Estimated by a model fitted to DFT

crystal & functional & remark & ideal work of separation [J m-2] \\
\hline
P6/mmm YSi$_2$(10$\bar{1}$1)/R$\bar{3}$m Bi$_4$Se$_3$(0001) & ML-predicted r2SCAN+rVV10 & - & 0.6 \\
Pbam Y$_4$C$_5$(010)/Pnma CaH$_2$(100) & ML-predicted r2SCAN+rVV10 & this method failed a lab check: work of separation & 1.9 \\
Pm$\bar{3}$m NbRh$_3$(110)/P2$_1$/m MoTe$_2$(001) & ML-predicted r2SCAN+rVV10 & - & 1.8 \\
P6$_3$/mmc Ti$_2$GaN(0001)/Fm$\bar{3}$m YH$_2$(111) & ML-predicted r2SCAN+rVV10 & - & 2.4 \\
Fdd2 PtF$_4$(100)/Fm$\bar{3}$m RbCl(100) & ML-predicted r2SCAN+rVV10 & - & 0.4 \\
I4$_1$/amd YSi$_2$(101)/Pnma YCuS$_2$(101) & ML-predicted r2SCAN+rVV10 & this method failed a lab check: work of separation & 1.6 \\
Pnma La2TiO5(001) on P-3m1 BaMg2As2(0001) & ML-predicted r2SCAN+rVV10 & - & 1.4 \\
I4/mmm In(101)/Fm$\bar{3}$m Rh$_2$P(111) & ML-predicted r2SCAN+rVV10 & - & 2.2 \\
P2$_1$/m Nb$_2$Se$_3$(10$\bar{1}$)/Fd$\bar{3}$m MgAl$_2$O$_4$(110) & ML-predicted r2SCAN+rVV10 & this method failed a lab check: work of separation & 0.6 \\
P$\bar{4}$m2 Ga$_2$AsP(100) [zincblende (110)]/Pa$\bar{3}$ FeS$_2$(100) & ML-predicted r2SCAN+rVV10 & - & 1 \\
R$\bar{3}$m Ca$_2$PI(10$\bar{1}$4)/Amm2 BaTiO$_3$(100) & ML-predicted r2SCAN+rVV10 & - & 1 \\
P4/nmm PrOI(001) on P41212 SiO2(100) & ML-predicted r2SCAN+rVV10 & - & 0.6 \\
R$\bar{3}$m SrNiF$_6$(11$\bar{2}$0)/Pnma TcP$_3$(100) & ML-predicted r2SCAN+rVV10 & - & 1.6 \\
P2$_1$3 CoSi(100)/Fm$\bar{3}$m PbSe(100) & ML-predicted r2SCAN+rVV10 & this method failed a lab check: work of separation & 1.4 \\
I4/mmm Na$_4$OI$_2$(001)/I$\bar{4}$2m Zr$_3$GeO$_8$(001) & ML-predicted r2SCAN+rVV10 & - & 0.3 \\
Fm-3m Cu(111) on P6/mmm NbB2(11-20) & ML-predicted r2SCAN+rVV10 & - & 3.4 \\